Estimates, from a fitted model

# ML-estimated microhardness [GPa]; ML-estimated Debye temperature θ_D [kelvin]; ML-estimated formation energy [eV/atom]
Ta0.93Re0.07 | 3.1, 271, -0.06
MoZnTa6O18 | 9, 389, -2.85
GeB2Ru5 | 12, 407, -0.25
ScHf | 1.6, 253, -0.11
WIrCoNbTa | 10, 309, -0.29
Ni12Ti | 2.8, 453, -0.15
TaCdO2 | 6.5, 296, -2.05
Nd2Fe13.18Cr3.82C0.71 | 7.6, 371, -0.02